Machine-learning estimates

LiAgPt [Cmcm] | ML-r²SCAN | electron-phonon resistivity at 300 K 7.8 uOhm cm
Dy6TmS8 [Fm-3m] | ML-r²SCAN | electron-phonon resistivity at 300 K 26.8 uOhm cm
YCuO4 [P-6m2] | ML-r²SCAN | electron-phonon resistivity at 300 K 54 uOhm cm
Y3IrPt2Sn3 [P-62m] | ML-r²SCAN | electron-phonon resistivity at 300 K 24.2 uOhm cm
Mg14CuBi [P-6m2] | ML-r²SCAN | electron-phonon resistivity at 300 K 17.2 uOhm cm
Y2PdCu4Ge2 [Cm] | ML-r²SCAN | electron-phonon resistivity at 300 K 34.6 uOhm cm
PrSnGe [C2/m] | ML-r²SCAN | electron-phonon resistivity at 300 K 39.0 uOhm cm
Ga3MoC3 [Cmcm] | ML-r²SCAN | electron-phonon resistivity at 300 K 53 uOhm cm
ZrMo2 [Fd-3m] | ML-PBEsol + SOC | electron-phonon resistivity at 300 K 13.7 uOhm cm
CaBi5 [P2_1/m] | ML-r²SCAN | electron-phonon resistivity at 300 K 108 uOhm cm
TaPt5Si [P4/mmm] | ML-r²SCAN | electron-phonon resistivity at 300 K 40.8 uOhm cm
CsAg4S4 [P-3m1] | ML-r²SCAN | electron-phonon resistivity at 300 K 61 uOhm cm
Zr3BeB5 [P4/m] | ML-r²SCAN | electron-phonon resistivity at 300 K 10.6 uOhm cm
BeSn2N2 [Pmc2_1] | ML-r²SCAN | electron-phonon resistivity at 300 K 23.7 uOhm cm
TaW4C5 [P63/mmc] | ML-r²SCAN | electron-phonon resistivity at 300 K 20.1 uOhm cm
NiSe [Cmcm] | ML-r²SCAN | electron-phonon resistivity at 300 K 32.7 uOhm cm
BaNi2Sb2 [I4/mmm] | ML-r²SCAN | electron-phonon resistivity at 300 K 38.0 uOhm cm
TbPtSb2 [P4/nmm] | ML-r²SCAN | electron-phonon resistivity at 300 K 51 uOhm cm
CoIrO3 [Pmn21] | ML-GGA-PBEsol | electron-phonon resistivity at 300 K 67 uOhm cm
Fe6Ni16Si7 [Fm-3m] | ML-r²SCAN | electron-phonon resistivity at 300 K 53 uOhm cm
YNiBeB [P2_12_12_1] | ML-GGA-PBEsol | electron-phonon resistivity at 300 K 63 uOhm cm
Mo3Zn2Si4 [C2] | ML-r²SCAN | electron-phonon resistivity at 300 K 48 uOhm cm
Mg3IrO5 [Pmn21] | ML-r²SCAN | electron-phonon resistivity at 300 K 70 uOhm cm
BeZn2Ge [Cmcm] | ML-GGA-PBEsol | electron-phonon resistivity at 300 K 16.2 uOhm cm
CoCu8Pd7 [Fd-3m] | ML-GGA-PBEsol | electron-phonon resistivity at 300 K 5.3 uOhm cm
NbN2 [R-3c] | ML-r²SCAN | electron-phonon resistivity at 300 K 46.0 uOhm cm
KLaBi3Pd2 [P6_3/mmc] | ML-r²SCAN | electron-phonon resistivity at 300 K 66 uOhm cm
Fe2RuGe6 [Amm2] | ML-r²SCAN | electron-phonon resistivity at 300 K 85 uOhm cm
NbPd3 [I4/mmm] | ML-r²SCAN | electron-phonon resistivity at 300 K 12.1 uOhm cm
Mg2Sn5 [Pmmn] | ML-r²SCAN | electron-phonon resistivity at 300 K 23.3 uOhm cm
Sc2CuPt3 [R-3m] | ML-r²SCAN | electron-phonon resistivity at 300 K 28.0 uOhm cm
ScPtAl [Pnma] | ML-r²SCAN | electron-phonon resistivity at 300 K 31.2 uOhm cm